ML-r²SCAN predicts that HfZrSb (I4/mmm) has a C66 of 106 GPa.
ML-r2SCAN+rVV10 predicts that the Pt2Si(101) (ThH2 structure)/Pt(111) interface (remark: this method failed a lab check) has a contact angle (CA) of 62 degrees.
ML-r²SCAN gives BaY2Rh9 (R-3m) a K of 158 GPa.
ML-r²SCAN predicts that Zn2Pd3O8 (#12) has a conduction-band density-of-states effective mass of 2.4 m0.
ML-r2SCAN+rVV10 predicts that SrLi2Br4 (#12) has an estimated direct band gap of 5.2 eV.
ML-r2SCAN, against HSE06's band edges predicts that phosphorus on the sulfur site in WS3 (#57) has an ionization energy of the deepest defect level, measured from the nearer band edge of 0.38 eV.
ML-r²SCAN gives La9Mg5In18Co6 (P-6) an optical reflectivity R at 633 nm of 59 %.
ML-HSE06 predicts that RbHgGaF6 (#149) has an estimated energy gap including spin-orbit interaction of 5.0 eV.